Estimates, from a fitted model

ML-estimated Young's modulus [GPa]
Ta$_{0.7965}$Te$_{0.0885}$Si$_2$: 326
Er$_2$Gd$_2$C$_3$: 109
Sc$_{0.52}$Yb$_{1.48}$Si$_2$O$_7$: 195
Ba$_{0.42}$Ni$_4$Sb$_{7.9}$Sn$_{4.1}$: 110
NaLa3Ir: 37.6
ZnSc$_3$N: 213
Ti0.96In0.04: 120
RuNbS$_2$O$_8$: 85
Ho2Zr3: 77
Ti2Hf3B2N3: 409
Hf0.35Nb0.65B2: 544
ZrLi$_3$K$_3$O$_5$: 88
HfSb: 141
Li$_{16}$N$_8$OTa$_2$: 142
Nb$_{2.36}$Co$_{0.64}$: 179
Ti$_{0.89}$Zr$_{0.11}$C: 442
cubic Sc$_{0.8}$Nb$_{0.2}$O [No. 225]: 244
Ta$_{2.1}$Mn$_{0.9}$: 236
CsP$_3$H$_2$O$_9$: 34.9
CuPrH$_3$SO$_7$: 69
Tb3Co1.2Ni0.8: 60
hexagonal B$_2$Nb$_{0.2}$Hf$_{0.8}$ [No. 191]: 545
HfI$_4$O$_{12}$: 55
Pt$_5$Ge: 156
Tb$_3$GaN$_{0.2}$As$_{0.8}$: 123
Mn$_{1.98}$O$_{0.02}$AlB$_2$: 241
ScI$_3$: 23.5
HfZrTaTiNbN5: 418
La$_{0.6}$Ga$_{0.4}$N$_{5.67}$: 41.0
cubic V$_3$Zr$_2$O$_4$N [No. 225]: 251
Ta0.2V0.8C [Fm-3m]: 472
cubic CrN$_{0.9118}$As$_{0.0582}$ [No. 225]: 406